## junction between InxAl1−xAs (x = 0.8125) and AlAs1−xPx (x = 0.25), coherently strained to (110)-oriented In0.482Al0.518As
ML-HSE06 with spin–orbit coupling results
remark: this method failed a lab check
valence band offset of In0.8125Al0.1875As with respect to AlAs0.75P0.25: 0.51 eV

## junction between HgxMg1−xS (x = 0.125) and In0.375Al0.0625Ga0.5625As0.125P0.875, coherently strained to (110)-oriented Al0.9375Ga0.0625As
ML-HSE06 with spin–orbit coupling results
remark: this method failed a lab check
valence band offset of Hg0.125Mg0.875S with respect to In0.375Al0.0625Ga0.5625As0.125P0.875: -1.70 eV

## Al0.875Ga0.125As/In0.125Al0.125Ga0.75As on GaAs(110)
ML-HSE06 with spin–orbit coupling results
remark: this method failed a lab check
valence band offset of Al0.875Ga0.125As with respect to In0.125Al0.125Ga0.75As: -0.50 eV

## junction between In0.3125Al0.0625Ga0.625P and In0.0625Al0.9375As0.9375P0.0625, coherently strained to (001)-oriented GaAs
ML-HSE06 with spin–orbit coupling results
remark: this method failed a lab check
valence band offset of In0.3125Al0.0625Ga0.625P with respect to In0.0625Al0.9375As0.9375P0.0625: 0.07 eV

## Zn0.5625Cd0.4375Se/CdSe on GaAs(001)
ML-HSE06 with spin–orbit coupling results
remark: this method failed a lab check
valence band offset of Zn0.5625Cd0.4375Se with respect to CdSe: -0.12 eV

## junction between In0.25Al0.3125Ga0.4375As0.6875Sb0.3125 and AlAs1−xSbx (x = 0.375), coherently strained to (001)-oriented In0.375Al0.625As
ML-HSE06 with spin–orbit coupling results
remark: this method failed a lab check
valence band offset of In0.25Al0.3125Ga0.4375As0.6875Sb0.3125 with respect to AlAs0.625Sb0.375: 0.32 eV

## Si0.375Ge0.625/GaAs0.8125P0.1875 on Si0.625Ge0.375(001)
ML-HSE06 with spin–orbit coupling results
remark: this method failed a lab check
valence band offset of Si0.375Ge0.625 with respect to GaAs0.8125P0.1875: 0.27 eV

## junction between In0.6875Al0.3125As0.5625P0.4375 and InxGa1−xP (x = 0.375), coherently strained to (001)-oriented GaP0.5Sb0.5
ML-HSE06 with spin–orbit coupling results
remark: this method failed a lab check
valence band offset of In0.6875Al0.3125As0.5625P0.4375 with respect to In0.375Ga0.625P: 0.05 eV

## junction between Zn0.125Cd0.1875Mg0.6875Te and HgxCd1−xTe (x = 0.125), coherently strained to (001)-oriented CdTe
ML-HSE06 with spin–orbit coupling results
remark: this method failed a lab check
valence band offset of Zn0.125Cd0.1875Mg0.6875Te with respect to Hg0.125Cd0.875Te: -0.48 eV

## junction between InxAl1−xAs (x = 0.1875) and Al0.75Ga0.25As0.625P0.375, coherently strained to (001)-oriented In0.5625Al0.4375As0.3125P0.6875
ML-HSE06 with spin–orbit coupling results
remark: this method failed a lab check
valence band offset of In0.1875Al0.8125As with respect to Al0.75Ga0.25As0.625P0.375: -0.01 eV

## junction between AlxGa1−xSb (x = 0.1875) and In0.125Al0.75Ga0.125As0.625Sb0.375, coherently strained to (110)-oriented Al0.125Ga0.875As
ML-HSE06 with spin–orbit coupling results
remark: this method failed a lab check
valence band offset of Al0.1875Ga0.8125Sb with respect to In0.125Al0.75Ga0.125As0.625Sb0.375: 0.82 eV

## junction between Zn0.25Mg0.75S0.5625Se0.4375 and ZnS1−xSex (x = 0.625), coherently strained to (001)-oriented Si
ML-HSE06 with spin–orbit coupling results
remark: this method failed a lab check
valence band offset of Zn0.25Mg0.75S0.5625Se0.4375 with respect to ZnS0.375Se0.625: -0.70 eV